# Learned estimates of DFT results

When As in Co at 750 K is calculated with ML-r2SCAN, the grain boundary segregation free energy is -0.56 eV.
We ran ML-r2SCAN on Mo solute in Ti at 400 K and found that its grain boundary segregation free energy is -0.39 eV.
When La solute in Pd at 700 K is calculated with ML-r2SCAN, the grain boundary segregation free energy is -0.92 eV.
When As solute in Ni at 500 K is calculated with ML-r2SCAN, the grain boundary segregation free energy is -0.65 eV.
When B in W at 450 K is calculated with ML-r2SCAN, the grain boundary segregation free energy is -3.41 eV.
We ran ML-r2SCAN on B solute in Ni at 400 K and found that its grain boundary segregation free energy is -1.62 eV.
We ran ML-r2SCAN on Br solute in Ag at 700 K and found that its grain boundary segregation free energy is -0.51 eV.
We ran ML-r2SCAN on Re in Cu at 500 K and found that its grain boundary segregation free energy is -0.26 eV.